Compound & Space group & Case & Method & Remark & Result \\
\hline
AuScGeP$_3$ & Cmcm & - & ML-DFT-r2SCAN & - & elastic shear modulus 35.5 GPa \\
K$_2$CaYV$_2$F$_{14}$ & C2/c & - & ML-r2SCAN+U & - & predicted energy band gap 1.38 eV \\
Pd$_3$P$_2$S$_8$(0001) (P$\bar{3}$m1)/InP(111)A (F$\bar{4}$3m) interface, fit 2 & - & - & ML-r2SCAN+rVV10 with HSE06 band edges & - & valence band offset (film relative to the substrate) -1.88 eV \\
Cu host with Au solute at T = 800 K & - & - & ML-DFT-r2SCAN & - & Gibbs free energy of grain boundary segregation -0.32 eV \\
CaSnTe$_2$ & R$\bar{3}$m & Sn on the Ca site, under the most favorable growth conditions for the defect & ML-r2SCAN+rVV10 with HSE06 band edges & further charges may be stable & energy of defect formation with the Fermi level at the gap centre -0.10 eV \\
Pb$_2$C$_4$HfO$_8$ & I4/mmm & - & ML-DFT-r2SCAN & - & predicted energy band gap 2.90 eV \\
PdFe$_2$B & I$\bar{4}$ & - & ML-DFT-r2SCAN & - & bulk modulus 192 GPa \\
In(101) (I4/mmm) on a ZnAl$_2$O$_4$(100) (Fd$\bar{3}$m) substrate, fit 3 & - & - & ML-r2SCAN+rVV10 with HSE06 band edges & this method failed a lab check & Schottky barrier Φ$_n$ 2.17 eV \\
Mg$_{16}$OS$_{15}$ & I$\bar{4}$3m & - & ML-r2SCAN+U & - & predicted energy band gap 3.63 eV \\
amorphous Ti0.5Ta0.5O1.37N0.59 on 4H-SiC & - & - & ML-r2SCAN with hybrid band edges & a learned potential made the glass; this method failed a lab check & conduction-band offset ΔE$_c$ (insulator relative to the semiconductor) -0.62 eV \\
M-type HoTaO$_4$ & - & Mg at the Ho position, under the most favorable growth conditions for the defect & ML-r2SCAN with HSE06 band edges & further charges may be stable & energy of defect formation with the Fermi level at the gap centre 0.46 eV \\
KPb$_4$LaSe$_6$ & I4$_1$/amd & - & ML-r2SCAN+rVV10 & - & hole effective mass 0.33 m_0 \\
OsVRu$_2$As$_8$ & P2/m & - & ML-DFT-r2SCAN & - & predicted energy band gap 0.00 eV \\
In$_{0.125}$Ga$_{0.875}$As$_{0.1875}$P$_{0.8125}$/InP heterojunction on GaP(110) & - & - & ML-HSE06 + spin-orbit coupling & this method failed a lab check & valence band offset (first layer relative to the second layer) -0.26 eV \\
Ra$_3$In$_2$(HPO$_3$)$_6$ & R$\bar{3}$ & - & ML-DFT-r2SCAN & - & predicted energy band gap 5.44 eV \\
I-42d CuInTe2(110) on P-3m1 Ge2Sb2Te5(0001) & - & - & ML-r2SCAN+rVV10 & this method failed a lab check & work of separation per unit area 0.28 J m-2 \\
V$_4$Mo$_3$Ru (111) & Pmmm & - & ML-DFT-r2SCAN & - & adsorption energy E$_{ads}$ of F at the r2SCAN level -2.04 eV \\
Cr(110) (Im$\bar{3}$m) deposited on Sr$_2$NBr(10$\bar{1}$4) (R$\bar{3}$m) & - & - & ML-r2SCAN+rVV10 & this method failed a lab check & work of separation per unit area 1.30 J m-2 \\
ordered Mg$_{0.4}$Cd$_{0.6}$Te & Pban & N at the Te position & ML-r2SCAN+rVV10 with HSE06 band edges & further charges may be stable & acceptor level (0/1-) above E$_v$ 0.15 eV \\
InAsO$_3$ & R$\bar{3}$ & - & an ML model of an optimally tuned hybrid & - & predicted energy band gap 5.16 eV \\
TiO2 & P42/mnm & F on O's site & ML-r2SCAN with HSE06 band edges & further charges may be stable & donor level (1+/0) above E$_v$ 3.18 eV \\
TaVP$_4$ (111) & Cm & - & ML-RPBE & - & ΔE_H (RPBE) -0.34 eV \\
P63/mmc V2AlC(0001) on Fm-3m CsH(110) & - & - & ML-r2SCAN+rVV10 with HSE06 band edges & this method failed a lab check & Schottky barrier Φ$_n$ 0.40 eV \\
pyrochlore Eu$_2$Ir$_2$O$_7$ & - & - & ML-DFT-r2SCAN & - & formation enthalpy -2.01 eV per atom \\
Sr$_6$NiNb$_2$O$_{12}$ & C2/m & - & ML-DFT-r2SCAN & - & electron effective mass m* 1.27 m_0 \\
C10H8N2S2 & P21/c & - & ML-r2SCAN+rVV10 & - & hole effective mass 5.3 m_0 \\
SnICl (102) & Pnma & from the bulk band edges & ML-DFT-HSE06 & - & ionization energy 6.55 eV \\
amorphous Mg$_{51}$Sn$_7$Sb$_6$Te$_{36}$ (at.%) & - & - & ML-r2SCAN+rVV10 & a learned potential made the glass & Young's modulus 40.9 GPa \\
amorphous Cu$_{23}$Sb$_{16}$Te$_{13}$Se$_{48}$ (at.%) & - & - & an ML model of a learned potential & - & mass density 5.00 g cm⁻³ \\
BaWO$_4$(112) (I4$_1$/a) deposited on K$_3$Sb(10$\bar{1}$1) (P6$_3$/mmc) & - & - & ML-r2SCAN+rVV10 & this method failed a lab check & work of separation per unit area 0.56 J m-2 \\
BaCdO2 & Pnma & (001) surface, from the bulk band edges & ML-DFT-HSE06 & - & ionization energy 5.97 eV \\
Ca2Au5Al5 & Amm2 & - & ML-DFT-r2SCAN & - & elastic shear modulus 42.8 GPa \\